Values estimated by a neural network for materials that may not exist (not simulated directly)

## Ca$_3$Si$_2$RuO$_5$ (P-1), As dopant on a Si site (AsSi)
ML-DD-RSH-CAM results
remark: further charges may be stable
(+1/0) defect level above the top of the valence band: 1.67 eV

## crystalline Pd on amorphous HfO2
ML-r2SCAN meta-GGA results
remark: a learned potential made the glass; this method failed a lab check
effective metal work function: 5.17 eV